Machine-learning estimates for real and hypothetical materials (not calculations):

Ag<sub>2</sub>CdGeS<sub>4</sub> (space group Pna2<sub>1</sub>) by ML-r²SCAN -> longitudinal g<sub>max</sub> 103 mV m/N
PtHfO<sub>4</sub> (space group I4<sub>1</sub>md) by ML-r²SCAN -> optical reflectivity at photon energies below E<sub>g</sub> 0.194
IrRu<sub>2</sub> (space group Fd-3m) by ML-LDA -> electronic density of states at the Fermi level N(E<sub>F</sub>) 0.97 per eV per atom
Ag<sub>2</sub>CdSiS<sub>4</sub> (space group I-42m) by ML-r²SCAN -> vibrational contribution to the free energy at 200 K 9.0 meV per atom
LaMnAs<sub>2</sub> (space group P4/nmm) by ML-r²SCAN -> smallest principal value of unscreened ħω_p 0.61 eV
Hf<sub>2</sub>TiP (space group Cmcm) by ML-r²SCAN -> elastic tensor component C<sub>12</sub> 95 GPa
AlIn4Ga3Co12Ni4Sn8 (space group C2/m) by ML-r²SCAN -> resistivity–mean free path product (ρλ) 24.2 ×10⁻¹⁶ Ω m²
Sr<sub>6</sub>Fe<sub>10</sub>Cl<sub>8</sub>O<sub>17</sub> (space group Pbam) by ML-r2SCAN+U shifted to the HSE06 gap -> threshold energy for direct absorption of 1 per micrometer 3.37 eV
Ti3Rh2Ag3 (space group Pmm2) by ML-r²SCAN -> elastic tensor component C<sub>12</sub> 108 GPa
TaV2O7F (space group Cmmm) by ML-r2SCAN shifted to the HSE06 gap -> Δn (long-wavelength limit) 0.33
NaSr6LiNb2O12 (space group R-3c) by ML-r²SCAN -> vibrational contribution to the free energy at 600 K -86 meV per atom
CeSeI (space group Pbca) by ML-r2SCAN+rVV10 -> d(log moment)/d(log volume) 0.06